Provenance: each value below was estimated by a machine-learned model emulating the named method, and none was calculated or measured. Some random noise has been added.

What does estimated HSE06 hybrid DFT give for the E_bind (neutral defects, positive means attraction) of C on Hf's site next to interstitial S in HfSiO4 (I41/amd)? 3.5 eV.
Based on estimated r2SCAN+rVV10, the relaxed interfacial work of separation for BaSO4 (100) covered first with an amount of Al equivalent to 2/3 ML and then with Au (111) (remark: this method failed a lab check: a work of adhesion's change between two substrates) is estimated at about 0.6 J m⁻².
For the Al_Si substitutional defect at the plane of contact between IrGe and Si (111) (remark: an idealized interface), the interfacial segregation energy (energy at the preferred interface site, taking the semiconductor interior as zero) expected from estimated r2SCAN meta-GGA is -1.22 eV.
The estimated HSE06 hybrid DFT result for the attachment energy (one extra neutral interstitial joining a neutral cluster, positive if bound) of an interstitial Pd atom attached to a cluster of three N substituted next to a vacancy in diamond-cubic Ge (Fd3̄m) is 1.94 eV.
Within estimated r2SCAN meta-GGA, the segregation energy (minimum dopant energy over interface sites minus its energy within the semiconductor) for Zn occupying one Si site where Re meets SiGe (001) (remark: an idealized interface) comes to about -1.1 eV.
Next is the Al(Ga)–Na(Ga) center in zinc-blende GaP (F-43m, No. 216), where estimated HSE06 hybrid DFT puts the pair binding energy (neutral pair from neutral constituents, energy released on pairing) at about 0.4 eV.
With exchange and correlation described by estimated HSE06 hybrid DFT, the binding energy of the added interstitial for Si-I containing an extra Au atom between lattice sites attached to the TeV cluster (remark: all defects neutral) is 4.9 eV.
